These calculated values have been blurred a little, so none is exact

β-Si3N4 (space group P63/m), O on N's site next to Si on N's site / approximate HSE06 hybrid DFT / association energy (O_N^{+} + Si_N^{+} → (O_N-Si_N)^{2+}, positive means attraction): -0.64 eV
gallium(III) arsenide, (Zn_Ga + Zn_Ga) complex / approximate HSE06 hybrid DFT / association energy (EF = Ev + Eg/2, positive means attraction): -0.45 eV
monoclinic zirconium oxide (space group #14), zirconium-vacancy-assisted migration of zirconium-site silicon, q=-4 / approximate r2SCAN meta-GGA / energy barrier for migration within the (0 1 -1) plane: 4.63 eV
magnesia, (Al_Mg + F_O) complex / approximate HSE06 hybrid DFT / transition level ε(2+/0) measured from the VBM: 6.16 eV